Approximate values from a learned model for real and hypothetical materials (not first-principles results)

[ML-r²SCAN+rVV10] Sc5YbAs6 [C2/m, no. 12]: ω_p,max = 2.67 eV
[ML-r²SCAN] SnIn2Li [P4mm, no. 99]: Im ε_inter at ħω = 5 eV = 1.83